Machine-learning estimates, not calculations

1. film of RhSi(110) [P213] on BaTiO3(100) [P4mm]: surrogate r2SCAN+rVV10 (remark: this method failed a lab check: work of separation) work of separation 1.58 J/m²
2. P2/c ScNbO4(110) on Pna21 MgSiN2(010): surrogate r2SCAN+rVV10 work of separation 1.9 J/m²
3. film of Ti3InN(110) [Pm-3m] on TiCoSb(110) [F-43m]: surrogate r2SCAN+rVV10 (remark: this method failed a lab check: work of separation) work of separation 3.7 J/m²
4. film of Ti2AlN(0001) [P63/mmc] on ZrMo2(111) [Fd-3m]: surrogate r2SCAN+rVV10 work of separation 5.17 J/m²
5. film of Ti2C(111) [Fd-3m] on 4H SiC(0001)B: surrogate r2SCAN+rVV10 (remark: this method failed a lab check: work of separation) work of separation 6.55 J/m²
6. Pm-3m HoTl(110) on R-3 Mo3Te4(10-11): surrogate r2SCAN+rVV10 work of separation 1.56 J/m²
7. film of CuTe(001) [Pmmn] on PtGe(101) [Pnma]: surrogate r2SCAN+rVV10 work of separation 0.75 J/m²
8. Im-3m Ta(110) on I41/a SrZnF4(101): surrogate r2SCAN+rVV10 (remark: this method failed a lab check: work of separation) work of separation 1.83 J/m²